Rough figures, taken from calculations and perturbed at random

[approximate HSE06] m-HfO2, first-neighbour pair formed by the Ta_Hf substitutional defect and Ba substituting for Hf (remark: the host may rearrange around Ba_Hf–Ta_Hf(+1)): transition level above valence band (+1/-1) = 1.78 eV
[approximate HSE06] WSe2 (P63/mmc), interstitial Cu diffusion, bulk 2H, charge +1: long-range migration barrier (within the (0 0 1) plane) = 0.47 eV
[approximate HSE06] B1 MgO, complex of titanium on the magnesium site and a vacant magnesium site: +2/+1 charge-state transition energy above the VBM = -0.26 eV
[approximate HSE06] HfZrO4 (Pc), complex of F replacing an O atom and a W atom occupying a Hf site, an ordered alloy: transition level for 0/-1 relative to the VBM = 4.6 eV
[approximate HSE06] zinc-blende GaP, nearest-neighbour pair of a single H interstitial and a vacancy on the P sublattice (remark: v_P–H_i(-2) can rearrange into a lower defect; v_P–H_i can rearrange into a lower defect; v_P can rearrange into a lower defect): binding energy (positive if they attract) (v_P(-1) + H_i(-1) → v_P–H_i(-2)) = 1.5 eV
[approximate HSE06] w-AlN, Hf atom occupying an Al site paired with a Zr atom occupying an Al site: energy of the +1/0 transition above the valence band top = 3.79 eV
[approximate r2SCAN] rock-salt TiN, Ru on Ti moving with a neighbouring V_Ti (remark: The lowest form has the vacancy as far from the guest as the definition allows, so they may repel, and be kept together only by the definition): diffusion barrier (in all three dimensions) = 3.43 eV
[approximate HSE06] anatase TiO2 (I41/amd), nearest-neighbor pair of substitutional Nb on the Ti sublattice and Al in place of one Ti atom: energy released by the reaction Al_Ti(-1) + Nb_Ti(+1) → Al_Ti–Nb_Ti(0) = 0.24 eV